Machine-learning estimates, not calculations

[ML-r2SCAN+rVV10] IrGe(011) on AlInN₂(010) [wurtzite (10-10)] (remark: this method failed a lab check: work of separation): work of separation (WoS) = 2.3 J m-2
[ML-r2SCAN+rVV10] Nb(110) on CaO₂(001) (remark: this method failed a lab check: work of separation): work of separation (WoS) = 8.3 J m-2
[ML-r2SCAN+rVV10] Ni₃C(011̄2) on Bi₄Te₃(101̄4) (remark: this method failed a lab check: work of separation): work of separation (WoS) = 2.5 J m-2
[ML-r2SCAN+rVV10] Ru(0001)/CaCO₃(101̄4) (calcite type) stack (remark: this method failed a lab check: a work of adhesion's change between two substrates): interfacial cleavage energy = 0.9 J m-2
[ML-r2SCAN+rVV10] V₃Sb(111) on YSF(0001) (remark: this method failed a lab check: work of separation): work of separation (WoS) = 1.7 J m-2
[ML-r2SCAN+rVV10] ThRh₃(110) on LaSF(001) (remark: this method failed a lab check: work of separation): work of separation (WoS) = 2.1 J m-2
[ML-r2SCAN+rVV10] TlF(001) on KMgH₃(110): work of separation (WoS) = 0.8 J m-2
[ML-r2SCAN+rVV10] TbAs(100) on Cu₂CdSnTe₄(001) (remark: this method failed a lab check: work of separation): work of separation (WoS) = 0.7 J m-2
[ML-r2SCAN+rVV10] FeNi₃(100) on Ni₂Si(001): work of separation (WoS) = 4.8 J m-2
[ML-r2SCAN+rVV10] TiB(210) on WTe₂(001): work of separation (WoS) = 1.1 J m-2
[ML-r2SCAN+rVV10] Cu(100) on CaMoO₄(001) (remark: this method failed a lab check: work of separation): work of separation (WoS) = 0.9 J m-2
[ML-r2SCAN+rVV10] Ni₃C(112̄3) on GaGeTe(0001) (remark: this method failed a lab check: work of separation): work of separation (WoS) = 1.1 J m-2
[ML-r2SCAN+rVV10] P3221 SiO2(01-11) on R-3c AlF3(11-20): work of separation (WoS) = 1.8 J m-2
[ML-r2SCAN+rVV10] ZrH₂(112) on trigonal La₂O₃(0001) (remark: this method failed a lab check: work of separation): work of separation (WoS) = 1.8 J m-2
[ML-r2SCAN+rVV10] FeRh(100) on NiSb(101̄0): work of separation (WoS) = 2.8 J m-2
[ML-r2SCAN+rVV10] Sr₂TiO₄(001) on tetragonal BaTiO₃(110): work of separation (WoS) = 0.8 J m-2